formula, space group, case, functional, remark, result
CuAu(101)–δ-MoN-type MoN(101̄0) interface, -, -, ML-r2SCAN+rVV10, this method failed a lab check, work of separation 1.97 J/m^2
HfOs/InAlP₂(110) stack, -, -, ML-r2SCAN, -, areal energy density of the interface 0.81 J/m^2
AlRh3O6, P212121, (100) surface, ML-r2SCAN, -, surface formation energy 1.66 J/m^2
Sc₂Ru₃Ga, "P3̄m1, #164", -, ML-r2SCAN, -, formation energy from the elements -0.53 eV per atom